# Estimates from a network trained on simulations for materials that may not exist (not simulated directly)

| Compound | Symmetry | Functional | ΘD [K] |
|---|---|---|---|
| La9Al5ZnNi6 | P-62m | ML-r2SCAN | 222 |
| Hf₂Sc₂₀Sn₃P₃N₁₆ | Pmm2, No. 25 | ML-r2SCAN | 613 |
| Ta12TiNb12NiAu6 | Pmmm | ML-r2SCAN | 313 |
| SrCaNi8Au16 | C2/m | ML-r2SCAN | 209 |
| (Ti2H6OBi)(TiHBr3) | Cc | ML-r²SCAN+rVV10 | 235 |
| Y₉Si₃Ni₁₄Pd₂Rh₅ | Cmmm, No. 65 | ML-r2SCAN | 356 |
| MgAgB | F4̄3m, No. 216 | ML-r2SCAN | 407 |
| BaCaCu₂Al₂ | P3̄m1, No. 164 | ML-r2SCAN | 199 |